These calculated values have been blurred a little, so none is exact

According to approximate r2SCAN, K migration by the interstitial mechanism in C in Fd-3m (diamond-cubic, charge +1) has a long-range migration barrier (in all three dimensions) of 2.49 eV.